Surrogate-model predictions

According to ML-predicted DFT-HSE06, a rhenium–bromine defect pair (Re$_{\mathrm{C}}$–Br$_{\mathrm{Si}}$) in 3C-SiC in F$\bar{4}$3m has a pairing energy (energy cost of separating the pair) for Br$_{\mathrm{Si}}^{0}$ + Re$_{\mathrm{C}}^{0}$ ⇌ (Br$_{\mathrm{Si}}$-Re$_{\mathrm{C}}$)$^{0}$ of 2.28 eV.
According to estimated DFT-HSE06, Ta on Mo's site next to W on Mo's site in 2H-MoS2 in P63/mmc has a pairing energy (energy cost of separating the pair) for Ta$_{\mathrm{Mo}}^{-}$ + W$_{\mathrm{Mo}}^{0}$ ⇌ (Ta$_{\mathrm{Mo}}$-W$_{\mathrm{Mo}}$)$^{-}$ of -0.13 eV.
At the ML-predicted DFT-HSE06 level, a hydrogen–niobium defect pair (H$_{\mathrm{i}}$–Nb$_{\mathrm{Hf}}$) in HfO$_{2}$ in Pca2$_{1}$ shows a pairing energy (energy cost of separating the pair) for Nb$_{\mathrm{Hf}}^{0}$ + H$_{\mathrm{i}}^{+}$ ⇌ (Nb$_{\mathrm{Hf}}$-H$_{\mathrm{i}}$)$^{+}$ of 0.11 eV.
At the ML-predicted DFT-HSE06 level, a nitrogen–hafnium defect pair (N$_{\mathrm{Te}}$–Hf$_{\mathrm{Zn}}$) in ZnTe shows a pairing energy (energy cost of separating the pair) for neutral defects of 2.19 eV.